Surrogate-model predictions

[estimated r2SCAN] SiC (F-43m), S_C–V_C complex [-1], 3C: migration barrier = 3.91 eV
[estimated HSE06] monoclinic HfO2 (P21/c), interstitial O immediately neighbouring an empty Hf lattice site: pair binding energy (v_Hf(0) + O_i(0) → v_Hf–O_i(0)) = 1.94 eV